ML-r2SCAN+rVV10 with HSE06 band edges predicts that I41/amd YSi2(001) on Ama2 Sr2GeSe4(100) (remark: this method failed a lab check) has a barrier height Φ_Bn of 0.90 eV.
ML-r2SCAN+rVV10 with HSE06 band edges gives TiAlN2(110) (P4/mmm) [rock salt (100)] on Ge4As2Te7(0001) (R-3m) (remark: this method failed a lab check) a barrier height Φ_Bn of -0.16 eV.
ML-r2SCAN+rVV10 with HSE06 band edges predicts that Co(0001) (P6_3/mmc) on BiVO4(010) (Pbcn) (remark: this method failed a lab check) has a barrier height Φ_Bn of 0.52 eV.
ML-r2SCAN+rVV10 with HSE06 band edges predicts that TiAl3(112) (I4/mmm) on PbCl2(100) (Pnma) (remark: this method failed a lab check) has a barrier height Φ_Bn of 1.39 eV.
ML-r2SCAN+rVV10 with HSE06 band edges predicts that Nb4O5(100) (P4_2/nmc) on SnF3(110) (Fm-3m) (remark: this method failed a lab check) has a barrier height Φ_Bn of 1.23 eV.
ML-r2SCAN+rVV10 with HSE06 band edges gives P6/mmm YGa2(0001) on I4/mcm CsN3(112) (remark: this method failed a lab check) a barrier height Φ_Bn of 1.10 eV.
ML-r2SCAN+rVV10 with HSE06 band edges gives Nb(100) (Im-3m) on LaInO3(001) (Pnma), lattice match 2 (remark: this method failed a lab check) a barrier height Φ_Bn of 0.82 eV.
ML-r2SCAN+rVV10 with HSE06 band edges predicts that PtTe(0001) (R-3m) on InGaSb2(100) (P-4m2) [zincblende (110)] (remark: this method failed a lab check) has a barrier height Φ_Bn of 0.11 eV.
ML-r2SCAN+rVV10 with HSE06 band edges predicts that LuRh2(100) (Fd-3m) on C(111) (Fd-3m), lattice match 2 (remark: this method failed a lab check) has a barrier height Φ_Bn of 4.17 eV.
ML-r2SCAN+rVV10 with HSE06 band edges gives CoPt(100) (P4/mmm) on TaON(11-1) (P2_1/c) (remark: this method failed a lab check) a barrier height Φ_Bn of 0.59 eV.
ML-r2SCAN+rVV10 with HSE06 band edges gives Fm-3m ThN(100) on Pnma Sr3GeO(010) (remark: this method failed a lab check) a barrier height Φ_Bn of 0.53 eV.
ML-r2SCAN+rVV10 with HSE06 band edges gives PrPt2(111) (Fd-3m) on BeSe(110) (F-43m) (remark: this method failed a lab check; 4f levels left out) a barrier height Φ_Bn of 1.38 eV.